Formula & Symmetry & Functional & Incompressibility [GPa] \\
\hline
Ba5AgGa4 & P4/mmm & ML-r²SCAN & 26.3 \\
intermetallic Ga$_4$TaOs & C2/m, monoclinic & ML-r²SCAN & 155 \\
Au1 N1 Se1 & Pnma, orthorhombic & ML-r²SCAN+rVV10 & 21.1 \\
Sr2Pt2Al & Immm & ML-r²SCAN & 72 \\
intermetallic Mo$_4$CoSn & I422, tetragonal & ML-r²SCAN & 228 \\
CaNiSn & P21/c & ML-r²SCAN & 60 \\
Mg6NiMnO8 & P4/mmm & ML-r²SCAN+U & 170 \\
Na$_3$KMgCl$_6$ (sodium potassium magnesium chloride) & Pm, monoclinic & ML-r²SCAN+rVV10 & 26.3 \\
intermetallic CoAu$_3$ & P-6m2, hexagonal & ML-r²SCAN & 150 \\
Ba2 Br2 S3 Se1 Y2 & P4/nmm, tetragonal & ML-r²SCAN+rVV10 & 47.7 \\
As1 Sb1 Se1 Sn1 Zn2 & P3m1, trigonal & ML-r²SCAN+rVV10 & 56 \\
LaY$_4$Se$_6$ (lanthanum yttrium selenide) & Cmcm, orthorhombic & ML-r²SCAN+rVV10 & 72 \\